Q: What does ML-r2SCAN with hybrid band edges give for 1L-WS$_{2}$ covered by a-Nb$_{0.7}$Ga$_{0.3}$O$_{2.2}$ (remark: a learned potential made the glass; this method failed a lab check)?
A: The conduction band offset (Nb$_{0.7}$Ga$_{0.3}$O$_{2.2}$ minus WS$_{2}$) is 0.26 eV.

Q: What does ML-r2SCAN with hybrid band edges give for GaN covered by a-Sn$_{0.9}$Hf$_{0.1}$O$_{2}$ (remark: a learned potential made the glass; this method failed a lab check)?
A: The conduction band offset (Sn$_{0.9}$Hf$_{0.1}$O$_{2}$ minus GaN) is -1.00 eV.

Task: estimate the ML-r2SCAN with hybrid band edges result for 4H-SiC covered by a-Al$_{0.8}$Ca$_{0.2}$O$_{1.02}$N$_{0.25}$ (remark: a learned potential made the glass; this method failed a lab check).
Answer: conduction band offset (Al$_{0.8}$Ca$_{0.2}$O$_{1.02}$N$_{0.25}$ minus 4H-SiC) 0.60 eV

Task: estimate the ML-r2SCAN with hybrid band edges result for InAs covered by a-Al$_{2}$Zn$_{2}$O$_{5}$ (remark: a learned potential made the glass; this method failed a lab check).
Answer: conduction band offset (Al$_{2}$Zn$_{2}$O$_{5}$ minus InAs) 2.22 eV

Q: What does ML-r2SCAN with hybrid band edges give for InSb covered by a-Sn$_{0.8}$Si$_{0.2}$O$_{2}$ (remark: a learned potential made the glass; this method failed a lab check)?
A: The conduction band offset (Sn$_{0.8}$Si$_{0.2}$O$_{2}$ minus InSb) is 0.50 eV.

Task: estimate the ML-r2SCAN with hybrid band edges result for Si covered by a-Zr$_{0.6}$Sc$_{0.4}$O$_{1.8}$ (remark: a learned potential made the glass; this method failed a lab check).
Answer: conduction band offset (Zr$_{0.6}$Sc$_{0.4}$O$_{1.8}$ minus Si) 1.26 eV

Task: estimate the ML-r2SCAN with hybrid band edges, after melting in r2SCAN result for Si covered by a-Al$_{0.6}$Nb$_{0.4}$O$_{1.9}$ (remark: this method failed a lab check).
Answer: conduction band offset (Al$_{0.6}$Nb$_{0.4}$O$_{1.9}$ minus Si) 0.55 eV

Task: estimate the ML-r2SCAN with hybrid band edges result for 1L-WSe$_{2}$ covered by a-Si$_{0.9}$Ca$_{0.1}$O$_{1.9}$ (remark: a learned potential made the glass; this method failed a lab check).
Answer: conduction band offset (Si$_{0.9}$Ca$_{0.1}$O$_{1.9}$ minus WSe$_{2}$) 2.13 eV

Task: estimate the ML-r2SCAN with hybrid band edges result for Ge covered by a-Be$_{0.5}$Ge$_{0.5}$O$_{1.09}$N$_{0.27}$ (remark: a learned potential made the glass; this method failed a lab check).
Answer: conduction band offset (Be$_{0.5}$Ge$_{0.5}$O$_{1.09}$N$_{0.27}$ minus Ge) 1.83 eV

Task: estimate the ML-r2SCAN with hybrid band edges result for 4H-SiC covered by a-Be$_{0.8}$Ta$_{0.2}$O$_{1.11}$N$_{0.12}$ (remark: a learned potential made the glass; this method failed a lab check).
Answer: conduction band offset (Be$_{0.8}$Ta$_{0.2}$O$_{1.11}$N$_{0.12}$ minus 4H-SiC) 0.79 eV

Q: What does ML-r2SCAN with hybrid band edges give for InGaAs$_{2}$ covered by a-Ta$_{0.7}$La$_{0.3}$O$_{2.2}$ (remark: a learned potential made the glass; this method failed a lab check)?
A: The conduction band offset (Ta$_{0.7}$La$_{0.3}$O$_{2.2}$ minus InGaAs$_{2}$) is 2.41 eV.

Task: estimate the ML-r2SCAN with hybrid band edges result for 4H-SiC covered by a-Al$_{0.7}$Zr$_{0.3}$O$_{1.2}$N$_{0.3}$ (remark: a learned potential made the glass; this method failed a lab check).
Answer: conduction band offset (Al$_{0.7}$Zr$_{0.3}$O$_{1.2}$N$_{0.3}$ minus 4H-SiC) 0.55 eV

Task: estimate the ML-r2SCAN with hybrid band edges result for InAs covered by a-Ti$_{0.7}$Si$_{0.3}$O$_{2}$ (remark: a learned potential made the glass; this method failed a lab check).
Answer: conduction band offset (Ti$_{0.7}$Si$_{0.3}$O$_{2}$ minus InAs) 2.48 eV

Task: estimate the ML-r2SCAN with hybrid band edges result for GaN covered by a-La$_{0.9}$Mg$_{0.1}$O$_{1.05}$N$_{0.26}$ (remark: a learned potential made the glass; this method failed a lab check).
Answer: conduction band offset (La$_{0.9}$Mg$_{0.1}$O$_{1.05}$N$_{0.26}$ minus GaN) 0.82 eV

Q: What does ML-r2SCAN with hybrid band edges give for 1L-WSe$_{2}$ covered by a-Ca$_{0.8}$La$_{0.2}$O$_{1.1}$ (remark: a learned potential made the glass; this method failed a lab check)?
A: The conduction band offset (Ca$_{0.8}$La$_{0.2}$O$_{1.1}$ minus WSe$_{2}$) is 2.66 eV.

Task: estimate the ML-r2SCAN with hybrid band edges result for 4H-SiC covered by a-Sr$_{0.7}$Nb$_{0.3}$O$_{1.45}$ (remark: a learned potential made the glass; this method failed a lab check).
Answer: conduction band offset (Sr$_{0.7}$Nb$_{0.3}$O$_{1.45}$ minus 4H-SiC) -0.35 eV

Q: What does ML-r2SCAN with hybrid band edges give for Ge covered by a-Si$_{0.9}$Ge$_{0.1}$O$_{2}$ (remark: a learned potential made the glass; this method failed a lab check)?
A: The conduction band offset (Si$_{0.9}$Ge$_{0.1}$O$_{2}$ minus Ge) is 3.96 eV.

Q: What does ML-r2SCAN with hybrid band edges give for 1L-WSe$_{2}$ covered by a-Ge$_{0.8}$Sc$_{0.2}$O$_{1.9}$ (remark: a learned potential made the glass; this method failed a lab check)?
A: The conduction band offset (Ge$_{0.8}$Sc$_{0.2}$O$_{1.9}$ minus WSe$_{2}$) is 0.06 eV.

Task: estimate the ML-r2SCAN with hybrid band edges result for GaAs covered by a-LuTaO$_{4}$ (remark: a learned potential made the glass; this method failed a lab check).
Answer: conduction band offset (LuTaO$_{4}$ minus GaAs) 1.72 eV

Task: estimate the ML-r2SCAN with hybrid band edges result for SiGe$_{3}$ covered by a-La$_{2}$O$_{3}$ (remark: a learned potential made the glass; this method failed a lab check).
Answer: conduction band offset (La$_{2}$O$_{3}$ minus SiGe$_{3}$) 2.43 eV

Q: What does ML-r2SCAN with hybrid band edges give for SiGe covered by a-Fe$_{2}$O$_{3}$ (remark: a learned potential made the glass; this method failed a lab check)?
A: The conduction band offset (Fe$_{2}$O$_{3}$ minus SiGe) is 0.81 eV.

Task: estimate the ML-r2SCAN with hybrid band edges result for 1L-WSe$_{2}$ covered by a-AlYO$_{3}$ (remark: a learned potential made the glass; this method failed a lab check).
Answer: conduction band offset (AlYO$_{3}$ minus WSe$_{2}$) 2.27 eV

Task: estimate the ML-r2SCAN with hybrid band edges result for 4H-SiC covered by a-AlPO$_{4}$ (remark: a learned potential made the glass; this method failed a lab check).
Answer: conduction band offset (AlPO$_{4}$ minus 4H-SiC) 3.01 eV

Task: estimate the ML-r2SCAN with hybrid band edges result for 4H-SiC covered by a-BO$_{0.91}$N$_{0.39}$ (remark: a learned potential made the glass; this method failed a lab check).
Answer: conduction band offset (B$_{1}$O$_{0.91}$N$_{0.39}$ minus 4H-SiC) 3.44 eV